1. MnAuTe4 (manganese gold telluride) (P2/m), (101) slab: ML-r²SCAN+rVV10 work function Φ 5.1 eV